crystal, theory, remark, result
cubic ZrO2(110) grown on DyCl3(001), ML-r2SCAN+rVV10 with HSE06 band edges, 4f levels left out, valence band offset (film relative to the substrate) 2.25 eV
"TaSb2(001)/KF(100), fit 2", ML-r2SCAN+rVV10, this method failed a lab check, separation work 0.54 J/m²